Estimates for ideal, clean interfaces

Formula	Method	Remark	Work of separation [J/m²]
ZrTe2 (0001) covered by ScTe (10-13)	ML-predicted r²SCAN+rVV10	-	1.09
V2MoO8 (010) covered by LiZnP (110)	ML-predicted r²SCAN+rVV10	-	1.52
P63/mmc Hf(10-11) on Im-3m Nb(110)	ML-predicted r²SCAN+rVV10	-	3.95
cubic CuI (110) covered by TmAu (111)	ML-predicted r²SCAN+rVV10	this method failed a lab check: work of separation	1.59
Nb2Se3 (10-1) covered by β-W (110)	ML-predicted r²SCAN+rVV10	-	2.13
P6/mmm LaGa2(10-11) on Fm-3m Na2Se(110)	ML-predicted r²SCAN+rVV10	this method failed a lab check: work of separation	0.72
LaOS (110) covered by YbHg (100)	ML-predicted r²SCAN+rVV10	this method failed a lab check: work of separation	2.73
Nb3Pt (111) covered by Ni2In3 (01-11)	ML-predicted r²SCAN+rVV10	-	3.21